A fitted model's guesses (not calculations)

ML-r2SCAN+rVV10 run on C7H11MgO4 (space group P21/c) finished: shear modulus = 10 GPa
ML-r2SCAN meta-GGA run on Sc4MgCaO7 (space group No. 2) finished: shear modulus = 101 GPa